Provenance: each value below was estimated by a machine-learned model emulating the named method, and none was calculated or measured. Some random noise has been added.

The ML-predicted HSE06 binding energy (separated minus paired, all defects neutral) for W occupying one Mo site and a single O atom replacing Se in adjacent positions in the monolayer MoSe2 lattice is 0.1 eV.
Result for Fe(110)/Sn-ended 211 MAX-type Zr2SnC(0001) with N at 0.38 monolayer coverage between film and substrate (remark: this method has passed no lab check, and failed one on pairs that react), ML-predicted r2SCAN+rVV10 level, relaxed work of adhesion: 1.6 J/m².
Note on a single Ni interstitial at the buried interface of YS (relaxed from COD 1539528)-covered SiGe(001) (remark: an idealized interface): interface segregation energy with ML-predicted r2SCAN is about -0.63 eV.
Applied to an extra Ta atom between lattice sites where amorphous Tm0.7Al0.3O0.91N0.39 meets SiGe3(001) (remark: an idealized interface; a learned potential made the glass), ML-predicted r2SCAN gives the interfacial segregation energy (energy at the preferred interface site, taking the semiconductor interior as zero) as about -6.5 eV.
The segregation energy (best interface site versus semiconductor bulk, negative values favour pile-up) obtained with ML-predicted r2SCAN for Ga substituting for Si in the interfacial region of HfIr3/Si(001) (remark: an idealized interface) is -1.18 eV.
System: B-ended TiB2(0001) (aluminium diboride structure) coated with Na(110), with an amount of H equivalent to 0.83 ML at the boundary (remark: this method has passed no lab check, and failed one on pairs that react); functional: ML-predicted r2SCAN+rVV10; film-substrate work of separation (including relaxation, with the impurity remaining on the surface where it is more stable): 1.93 J/m².
The neutral-pair binding energy (positive when the pair is more stable than its separate neutral parts) that ML-predicted HSE06 assigns to a complex of an extra Fe atom between lattice sites and a single Mn atom replacing Al at nearest-neighbour separation in AlAs (F-43m) is 1.67 eV.
For a system consisting of one Hf atom in an interstitial position at the interface between Nb and SiGe(110) (remark: an idealized interface), the ML-predicted r2SCAN dopant segregation energy is -4.3 eV.
The segregation energy (best interface site versus semiconductor bulk, negative values favour pile-up) obtained with ML-predicted r2SCAN for Sn on a host lattice site at the junction of Yb and Si(111) (remark: an idealized interface) is 0.0 eV.
